ML-r2SCAN gives the (0001) surface of HfCrC [P-62m] a surface energy of 2.7 J/m².

ML-r2SCAN gives a (201) slab of tetragonal B1 In1 Ta4 [P4/nbm] a surface energy of 2.5 J/m².

ML-r2SCAN gives a (10-10) slab of trigonal As3 Sc5 Se2 [P-3m1] a surface energy of 1.0 J/m².

ML-r2SCAN predicts that the (10-12) surface of Si6Ti12O [R-3m] has a surface energy of 2.2 J/m².

ML-r2SCAN gives a (20-1) slab of monoclinic Pd16 Rh3 [C2/c] a surface energy of 1.7 J/m².

ML-r2SCAN predicts that a (110) slab of orthorhombic Bi1 Mo1 O8 Sc2 [Cmmm] has a surface energy of 0.7 J/m².

ML-r²SCAN+rVV10 gives a (20-23) slab of trigonal Hf5 Na4 O12 [P-3m1] a surface energy of 1.2 J/m².

ML-r2SCAN gives a (105) slab of tetragonal C4 Ti8 Zn1 [I4/mmm] a surface energy of 2.3 J/m².

ML-r²SCAN+rVV10 predicts that the (010) surface of La3Ni2Sn3 [Cmcm] has a surface energy of 0.8 J/m².

ML-r2SCAN predicts that a (010) slab of monoclinic In1 Mg16 Nd2 [Cm] has a surface energy of 0.9 J/m².

ML-r2SCAN predicts that the (112) surface of SrAlSnH [I4/mmm] has a surface energy of 0.6 J/m².

ML-r2SCAN gives a (001) slab of orthorhombic In1 Mg5 Sn6 [Immm] a surface energy of 0.4 J/m².

ML-r2SCAN gives a (10-14) slab of rhombohedral Ir3 Ti2 V1 [R-3m] a surface energy of 2.6 J/m².

ML-PBEsol predicts that a (11-1) slab of triclinic Mo2 Te3 [P-1] has a surface energy of 0.3 J/m².

ML-r2SCAN predicts that the (110) surface of YHf3O [Pm-3m] has a surface energy of 1.6 J/m².

ML-r2SCAN gives a (001) slab of orthorhombic Fe6 Ta5 [Immm] a surface energy of 2.7 J/m².

ML-r²SCAN+rVV10 predicts that a (001) slab of tetragonal Cu1 La2 Sb4 [P-4m2] has a surface energy of 1.0 J/m².

ML-r2SCAN predicts that a (110) slab of orthorhombic Al1 B16 Mn15 [Cmm2] has a surface energy of 2.5 J/m².

ML-r2SCAN predicts that a (100) slab of monoclinic Hf1 Mo8 O32 Zr3 [C2] has a surface energy of 0.6 J/m².

ML-r2SCAN gives a (131) slab of monoclinic Hf2 N3 Sc1 [C2/m] a surface energy of 1.6 J/m².

ML-r2SCAN gives a (110) slab of orthorhombic Bi1 Li1 Mo1 O6 Sr1 [Pna21] a surface energy of 0.4 J/m².

ML-PBEsol gives a (010) slab of orthorhombic Fe1 Ni7 Re7 Ti7 W14 [Pmn21] a surface energy of 3.1 J/m².

ML-r2SCAN predicts that a (100) slab of orthorhombic Ta1 Ti11 [Immm] has a surface energy of 2.0 J/m².

ML-r²SCAN+rVV10 gives a (100) slab of monoclinic Ag2 Ba8 Pt1 Rh1 [P2/m] a surface energy of 0.4 J/m².

ML-r²SCAN+U gives the (01-1) surface of Ca2Mg2Ti3MnO12 [P-1] a surface energy of 1.2 J/m².

ML-r2SCAN predicts that a (010) slab of orthorhombic Ir2 Sn2 Zn1 [Pmmn] has a surface energy of 1.2 J/m².

ML-r2SCAN gives the (101) surface of Nb8Pt [I4/mmm] a surface energy of 2.6 J/m².

ML-r²SCAN+rVV10 predicts that a (001) slab of monoclinic Ba2 Ho3 Se6 [C2/m] has a surface energy of 0.7 J/m².

ML-PBEsol gives a (0001) slab of trigonal Cs1 Se3 Th2 [P-3m1] a surface energy of 0.3 J/m².

ML-r2SCAN gives a (10-10) slab of hexagonal Cu5 Mn3 N1 [P-6m2] a surface energy of 1.5 J/m².

ML-r2SCAN gives the (010) surface of Mg2ZnNb2O8 [C2/c] a surface energy of 1.0 J/m².

ML-r2SCAN predicts that a (210) slab of cubic Ba1 Na1 O6 Pm1 W1 [F-43m] has a surface energy of 1.0 J/m².